crystal & method & remark & Vt shift [V] \\
\hline
amorphous SiO₂–HfO₂ dielectric stack incorporating a layer of Lu–Rb–O with cation fractions of 75% Lu and 25% Rb & ML-r2SCAN meta-GGA & a learned potential made the glass; this method failed a lab check; the HfO2 is largely crystalline & -0.68 \\